Estimates, from a fitted model

The material of interest, Cu3NbS3.88Se0.12, has an ML-estimated band gap energy of 2.39 eV.
We take the ML-estimated band gap of NbSb0.9Bi0.1O4 to be 3.4 eV.
props['Cu3NaSn1.95Tb0.05O6']['ML-estimated energy gap'] = '2.5 electronvolts'
Similarly, the ML-estimated fundamental band gap of Li5Al7Hg3Se16 is 2.15 electronvolts.